ML-r2SCAN+D4 predicts that Sc4Se3TeCl4 (space group No. 11) has an energy of formation of -2.1 eV/atom. ML-DFT-r2SCAN predicts that Zn3Nb2SiSb2Se5 (space group No. 1) has a predicted band gap of 0.2 eV. ML-DFT-r2SCAN gives the (001) facet of AuNa3O2 (space group No. 72) a surface energy of 0.7 J/m2. ML-r2SCAN+rVV10 with HSE06 band edges predicts that tetragonal NbO2(100)/tetragonal Cu2ZnSiTe4(001) has a valence offset (film less substrate) of -0.7 eV.